1. Mg3Rh2Si in Cmmm: ML-r²SCAN real permittivity ε′ at 633 nm -5.2
2. BaAu2CSeS3 in P1: ML-r2SCAN+rVV10 lateral contraction ratio ν 0.346
3. Os<sub>2</sub>Ir<sub>2</sub>Ni<sub>3</sub>Cu<sub>3</sub>Nb<sub>18</sub>Ta<sub>4</sub> in #160: ML-r²SCAN lateral contraction ratio ν 0.326
4. triclinic Sr₁₈GdCrGa₄Ge₁₀ in P-1, triclinic: ML-r2SCAN+rVV10 atomic volume 30.9 Å³/atom